Surrogate-model predictions

Calculations on tetragonal Hf2Ge(112) on hexagonal LaZn5(0001) with ML-r²SCAN+rVV10 yield a W_sep of 3.55 J/m2.
Calculations on hexagonal LaCu2(0001) on orthorhombic Ir3Si4(100) with ML-r²SCAN+rVV10 yield a W_sep of 3.17 J/m2.